ML-r²SCAN gives ScSe3 (P63/mmc) a reflectance (λ = 650 nm) of 64 %.

ML-r²SCAN gives Fe3Cu21Ag4Au18 (Cmmm, #65) a reflectance (λ = 650 nm) of 73 %.

ML-r2SCAN+rVV10 predicts that SrSnBi (P-6m2) has a reflectance (λ = 650 nm) of 44 %.

ML-r²SCAN gives ScZr2Pd (I4/mmm, #139) a reflectance (λ = 650 nm) of 64 %.

ML-r²SCAN gives Pd6Cu2In (C2/m) a reflectance (λ = 650 nm) of 66 %.

ML-r²SCAN predicts that Ti3C2Au (P63/mmc, #194) has a reflectance (λ = 650 nm) of 52 %.

ML-r²SCAN predicts that FeZn2Ru (I4/mmm, #139) has a reflectance (λ = 650 nm) of 57 %.

ML-r²SCAN gives YZr3Ga6Ag2 (P4/mmm, #123) a reflectance (λ = 650 nm) of 54 %.